Ba2ZrZnNiAg8Ru (No. 8)
functional: ML-DFT-r2SCAN
ω_p: 2.7 eV

Sc10Cu6Sn4As3 (P-6)
functional: ML-DFT-r2SCAN
ω_p: 2.0 eV

FeRh4CuAl2 (No. 123)
functional: ML-DFT-r2SCAN
ω_p: 4.6 eV

Ta8Ni7Mo3W2 (P4/mmm)
functional: ML-DFT-r2SCAN
ω_p: 3.4 eV